Surrogate-model predictions

When YF3(111)/KNdS2(10-11) is calculated with ML-estimated r2SCAN+rVV10, the work of separation is 0.89 J/m².

We ran ML-estimated r2SCAN+rVV10 on K(110) on a Hf-terminated orthorhombic perovskite-type SrHfO3(010) substrate (remark: this method failed a lab check: a work of adhesion's change between two substrates) and found that its work of separation is 0.7 J/m².

We ran ML-estimated r2SCAN+rVV10 on Y2BiO2(001)/Bi2GeO5(100) (remark: this method failed a lab check: work of separation) and found that its work of separation is 2.99 J/m².

We ran ML-estimated r2SCAN+rVV10 on Ni2In3(0001)/TaB2(10-11) and found that its work of separation is 1.88 J/m².

When Sr(111) on a FeB-type TiSi(110) substrate is calculated with ML-estimated r2SCAN+rVV10 (remark: this method has passed no lab check, and failed one on pairs that react), the work of separation is 1.68 J/m².

When HfIr3(111)/MoSe2(0001) is calculated with ML-estimated r2SCAN+rVV10 (remark: this method failed a lab check: work of separation), the work of separation is 1.78 J/m².

When Ti5Te4(110)/HfSe3(001) is calculated with ML-estimated r2SCAN+rVV10 (remark: this method failed a lab check: work of separation), the work of separation is 0.7 J/m².

When Pa(110)/YCu5(0001) is calculated with ML-estimated r2SCAN+rVV10, the work of separation is 3.38 J/m².

We ran ML-estimated r2SCAN+rVV10 on Na(110)/Nd2O2Se(0001) (remark: this method failed a lab check: work of separation) and found that its work of separation is 0.53 J/m².

When Al4C3(0001)/LaGaO3(110) is calculated with ML-estimated r2SCAN+rVV10, the work of separation is 1.2 J/m².

When BiNbO4(010)/NiPS3(001) is calculated with ML-estimated r2SCAN+rVV10, the work of separation is 0.33 J/m².

We ran ML-estimated r2SCAN+rVV10 on PbTi3O7(100)/GeSe(001) and found that its work of separation is 0.62 J/m².

When HfB12(111)/hexagonal BN(0001) is calculated with ML-estimated r2SCAN+rVV10 (remark: this method failed a lab check: work of separation), the work of separation is 0.38 J/m².

We ran ML-estimated r2SCAN+rVV10 on W2B(101)/CdO(100) (remark: this method failed a lab check: work of separation) and found that its work of separation is 2.38 J/m².

We ran ML-estimated r2SCAN+rVV10 on P63/mmc Ti3SiC2(0001) on Fm-3m Co2MnSi(111) and found that its work of separation is 5.03 J/m².

We ran ML-estimated r2SCAN+rVV10 on Pmmn Cu3Al(021) on Fddd InOF(100) (remark: this method failed a lab check: work of separation) and found that its work of separation is 2.16 J/m².

We ran ML-estimated r2SCAN+rVV10 on Pm-3m YMg(110) on Fddd Sc2S3(001) (remark: this method failed a lab check: work of separation) and found that its work of separation is 1.72 J/m².

When Fd-3m LaNi2(110) on Fd-3m MgCu2(110) is calculated with ML-estimated r2SCAN+rVV10, the work of separation is 3.1 J/m².

When ScB12(100)/WSi2(001) is calculated with ML-estimated r2SCAN+rVV10, the work of separation is 3.42 J/m².

We ran ML-estimated r2SCAN+rVV10 on NiB(111)/Mo2N(001) and found that its work of separation is 3.36 J/m².

When I4/mmm WSi2(110) on F-43m CdTe(111)A is calculated with ML-estimated r2SCAN+rVV10 (remark: this method failed a lab check: work of separation), the work of separation is 1.27 J/m².

When MgB9N(0001)/Ta2O5(100) is calculated with ML-estimated r2SCAN+rVV10, the work of separation is 1.68 J/m².

We ran ML-estimated r2SCAN+rVV10 on NbC(100)/FePt(001) and found that its work of separation is 3.65 J/m².

When Ru(10-10)/BaI2(001) is calculated with ML-estimated r2SCAN+rVV10 (remark: this method failed a lab check: work of separation), the work of separation is 1.17 J/m².

When Co2MnSi(111)/TaGe2(10-10) is calculated with ML-estimated r2SCAN+rVV10, the work of separation is 4.05 J/m².

When hexagonal GaN(10-10)/KF(100) is calculated with ML-estimated r2SCAN+rVV10, the work of separation is 0.59 J/m².

When Re(0001) on an orthorhombic perovskite-type NaTaO3(001) substrate is calculated with ML-estimated r2SCAN+rVV10 (remark: this method failed a lab check: a work of adhesion's change between two substrates), the work of separation is 1.19 J/m².

When RbAgO(110)/NaTmS2(10-14) is calculated with ML-estimated r2SCAN+rVV10, the work of separation is 0.57 J/m².

When TiW(110) [bcc (110)]/BaBiO3(10-1) is calculated with ML-estimated r2SCAN+rVV10 (remark: this method failed a lab check: work of separation), the work of separation is 4.25 J/m².

We ran ML-estimated r2SCAN+rVV10 on Pnma Ru2Si(010) on R3m GeTe(11-20) (remark: this method failed a lab check: work of separation) and found that its work of separation is 2.45 J/m².

When TaN(10-10) (P-6m2)/NbC(100) is calculated with ML-estimated r2SCAN+rVV10, the work of separation is 1.08 J/m².

We ran ML-estimated r2SCAN+rVV10 on BaH2(001)/BaZrO3(100) and found that its work of separation is 1.24 J/m².